Machine-learning estimates, not calculations

ML-r2SCAN+rVV10 gives YbSi$_{2}$ (11$\bar{2}$0) deposited on PdGa (100) an interface separation energy of 1.89 J m⁻².
ML-r2SCAN+rVV10 gives TaB (010) deposited on ScGe$_{2}$ (001) an interface separation energy of 4.35 J m⁻².
ML-r2SCAN+rVV10 predicts that I4/mcm Ta2Ni(211) on Cmcm Pd3S(001) has an interface separation energy of 4.28 J m⁻².
ML-r2SCAN+rVV10 predicts that Rh (111) deposited on HgIn (01$\bar{1}$2) has an interface separation energy of 3.04 J m⁻².